This document contains no calculations or measurements, only machine-learned estimates of what each named method would give. Some random noise has been added.

The short answer is that the estimated DFT-r2SCAN interfacial work of separation (both surfaces relaxed, impurity retained by the one that binds it more strongly) for AgMg(110) on LaScO₃(100) (orthorhombic perovskite type) with 8.7 atoms of F per square nanometre trapped beneath the film (remark: not checked against measurements) is 1.17 J/m^2.
Q: What is the estimated DFT-r2SCAN relaxed work of separation (impurity left on the energetically preferred surface) for a film of RuAl(110) on Si₃N₄(10-10) (β-silicon nitride structure) with S impurities at 6.3e14 cm⁻² at the interface (remark: not checked against measurements)? A: 0.4 J/m^2.
The binding energy (positive if they attract) (between neutral defects) that estimated DFT-HSE06 assigns to Ca on Ge's site next to interstitial vanadium in zinc-blende SiGe (F-43m, an ordered alloy) is 2.57 eV.
Applied to a complex of one vacancy and one B and three Te on adjoining lattice sites in diamond cubic Si (Fd-3m) (remark: all defects neutral), estimated DFT-HSE06 gives the total vacancy-dopant binding energy as about 9.86 eV.
This section concerns the Na_i defect attached to a vacant site bordered by four C in substitutional positions in diamond cubic Si (Fd-3m), whose interstitial trapping energy (energy before capture minus energy after, neutral charge states throughout) in estimated DFT-HSE06 is about 5.00 eV.
